Learned estimates of DFT results for materials that may not exist.

Formula, Functional, Remark, Unrelaxed work of separation [J/m²]
interface between Pb3Rh and a-Al2O3, ML-DFT-r2SCAN, a learned potential made the glass, 0.2
Zr3Pd on amorphous HfO2, ML-DFT-r2SCAN, a learned potential made the glass, 3.5
interface between Ca3Ru and a-HfO2, ML-DFT-r2SCAN, a learned potential made the glass, 2.7
"interface between crystalline RuN and a-Al2O3, interfacial oxygen 4.5 nm⁻²", ML-DFT-r2SCAN, a learned potential made the glass, 2.3
crystalline Zr3TiN4 on amorphous Al2O3, ML-DFT-r2SCAN, a learned potential made the glass, 1.6
"interface between largely disordered BaPt and a-ZrO2, interfacial oxygen 4.5 nm⁻²", ML-DFT-r2SCAN, a learned potential made the glass, 2.9
interface between BaOs and a-Al2O3, ML-DFT-r2SCAN, a learned potential made the glass, 1.8
crystalline Ta3Mo on amorphous SiO2, ML-DFT-r2SCAN, a learned potential made the glass, 2.4
"interface between largely disordered SbMn and a-Al2O3, interfacial oxygen 2 nm⁻²", ML-DFT-r2SCAN, a learned potential made the glass, 1.1
"interface between Ni3Be and a-HfO2, interfacial oxygen 2 nm⁻²", ML-DFT-r2SCAN, a learned potential made the glass, 2.8
"interface between crystalline HfWN2 and a-Al2O3, interfacial oxygen 7 nm⁻²", ML-DFT-r2SCAN, a learned potential made the glass, 3.9
interface between crystalline WZr and a-Al2O3, ML-DFT-r2SCAN, a learned potential made the glass, 3.7